Estimated by a model fitted to DFT

Within ML-predicted HSE06 hybrid DFT, the barium-hafnium pair (Ba_{Y}–Hf_{Y}) in bixbyite yttrium sesquioxide is found to have a binding energy Eb (positive if bound) for Ba_{Y}′ + Hf_{Y}• -> (Ba_{Y}-Hf_{Y})× of 0.44 eV. Within ML-HSE06 hybrid DFT, the rhenium-silicon pair (Re_{B}–Si_{As}) in cubic boron monoarsenide is found to have a binding energy Eb (positive if bound) for Fermi energy at the valence band edge of 1.3 eV. Within ML-predicted HSE06 hybrid DFT, the vacancy-lithium pair (Va_{O}–Li_{i}) in cubic scandium sesquioxide is found to have a binding energy Eb (positive if bound) for Fermi energy at mid-gap of -0.35 eV. Within ML-estimated HSE06 hybrid DFT, the copper-vacancy pair (Cu_{Si}–Va_{O}) in alpha-quartz silicon(IV) oxide (space group P3_221) is found to have a binding energy Eb (positive if bound) for Cu_{Si}′′ + Va_{O}× -> (Cu_{Si}-Va_{O})′′ of 2.71 eV. The tellurium-cobalt pair (Te_{O}–Co_{i}) in baddeleyite (zirconium(IV) oxide) was studied in surrogate HSE06 hybrid DFT, where its binding energy Eb (positive if bound) for Fermi energy at the conduction band edge equals 0.62 eV. The palladium-tin pair (Pd_{C}–Sn_{C}) in 4H-carborundum (space group P6_3mc) was studied in estimated HSE06 hybrid DFT, where its binding energy Eb (positive if bound) for Pd_{C}′ + Sn_{C}× -> (Pd_{C}-Sn_{C})′ equals 0.33 eV. Within ML-estimated HSE06 hybrid DFT, the lutetium-nitrogen pair (Lu_{Hf}–N_{i}) in monoclinic hafnium(IV) oxide is found to have a binding energy Eb (positive if bound) for Lu_{Hf}′ + N_{i}′′′ -> (Lu_{Hf}-N_{i})′′′′ of -0.39 eV. Within ML-predicted HSE06 hybrid DFT, the germanium-fluorine pair (Ge_{Ga}–F_{i}) in zinc blende gallium monoarsenide (space group F-43m) is found to have a binding energy Eb (positive if bound) for neutral defects of 1.63 eV.